Output of a DFT surrogate for materials that may not exist (not simulated directly).

Crystal	Symmetry	System	Theory	Remark	Defect formation energy of the 0 charge state for EF at the valence band edge [eV]
cadmium magnesium sulfide (Cd3MgS4)	P-43m	v_S center, in the growth that favours it most	ML-r2SCAN+rVV10 with HSE06 band edges	further charges may be stable	1.64
GaAl3N4	Cm	C on N's site, in the growth that favours it most	ML-r2SCAN with HSE06 band edges	further charges may be stable	3.27
intermetallic Sr2Sn	Pnma	La_Sr center, in the growth that favours it most	ML-r2SCAN with HSE06 band edges	further charges may be stable	0.22
calcium silver antimonide (CaAgSb)	Pnma	La_Ca center, in the growth that favours it most	ML-r2SCAN with HSE06 band edges	further charges may be stable	0.93
copper gallium oxide	R-3m	N_O center, in the growth that favours it most	ML-r2SCAN with HSE06 band edges	further charges may be stable	3.79
holmium gallium oxide (HoGaO3)	P63cm	O_i center, in the growth that favours it most	ML-r2SCAN with HSE06 band edges	further charges may be stable	2.86
Cu2MgGeTe2S2	C2	Pd_Te center, in the growth that favours it most	ML-r2SCAN with HSE06 band edges	further charges may be stable	1.75
strontium calcium zinc phosphide (SrCaZnP2)	Cmc21	Mn_Ca center, in the growth that favours it most	ML-r2SCAN with HSE06 band edges	further charges may be stable	0.62
BaReSbO7	R-3	W on Re's site, in the growth that favours it most	ML-r2SCAN with HSE06 band edges	further charges may be stable	2.12
BaCuSeF	P4/nmm	S_F center, in the growth that favours it most	ML-r2SCAN with HSE06 band edges	further charges may be stable	2.84
zirconium manganese oxide (Zr3MnO8)	I-42m	B_Zr center, in the growth that favours it most	ML-r2SCAN with HSE06 band edges	further charges may be stable	2.93
ZnAl2Te2S2	P1	Al vacancy, in the growth that favours it most	ML-r2SCAN+rVV10 with HSE06 band edges	further charges may be stable	2.90